| formula | symmetry | functional | remark | result |
|---|---|---|---|---|
| La$_{0.48}$Hf$_{0.29}$Zr$_{0.23}$O$_{0.704}$N$_{0.704}$ glass | - | ML-r²SCAN with HSE06's shift | a learned potential made the glass; this method failed a lab check | predicted E$_{Tauc}$ 3.0 eV |
| ZnRhNiZr | I-4m2 | ML-r2SCAN | - | electron-phonon resistivity at 300 K 12 uOhm cm |
| Ga$_{2}$ScY$_{2}$ | C2/m | ML-r2SCAN | - | bulk modulus B 67 GPa |
| Fm-3m Rb2S(111) on P2/c InTaO4(110) | - | ML-r²SCAN+rVV10 | this method failed a lab check | ideal work of separation 0.6 J m-2 |
| interface between Os (0001) and SnO (001) | - | ML-r²SCAN+rVV10 with HSE06 band edges | - | Schottky barrier to the conduction band -0.1 eV |
| amorphous Si75Ta25 oxynitride with 26% N | - | ML-r2SCAN | a learned potential made the glass | E$_{form}$ -2.3 eV/atom |
| C$_{6}$H$_{6}$NO$_{6}$As | P2$_{1}$ | ML-r²SCAN+rVV10 | - | predicted bandgap 3.4 eV |
| rhombohedral Al$_{2}$O$_{3}$ (01-12) with a Cu$_{2}$O (111) overlayer | - | ML-r²SCAN+rVV10 | this method failed a lab check | ideal work of separation 1.6 J m-2 |
| Sc2V3MoC3Se3 | Pm | ML-r2SCAN | - | plasma energy ħω_p 2.2 eV |
| FePa$_{2}$U$_{2}$Br$_{2}$O$_{10}$ | F222 | ML-r2SCAN | - | average electron effective mass 14 m_e |
| NbCaRbBr$_{6}$ | C2 | ML-r²SCAN+U+rVV10 | - | formation energy from the elements -1.6 eV/atom |
| single-layer Bi$_{2}$Te$_{3}$/Ru (0001) | - | ML-r²SCAN+rVV10 with HSE06 band edges | this method failed a lab check | Schottky barrier to the conduction band -0.7 eV |
| 68MgO–21SrO–11CaO glass (mol%) | - | ML-r2SCAN | a learned potential made the glass | ε$_{s}$ 11 |
| interface between crystalline Ag$_{3}$Ta and a-HfO$_{2}$, with 4.5 O/nm² at the interface | - | ML-r2SCAN | a learned potential made the glass | unrelaxed W$_{ad}$ 3.2 J m-2 |
| SrNb4ZnFe3O17 | Pmn21 | ML-r²SCAN+U | - | average electron effective mass 5 m_e |
| MgCo$_{2}$Pr$_{2}$ | C2/c | ML-r2SCAN | - | bulk modulus B 53 GPa |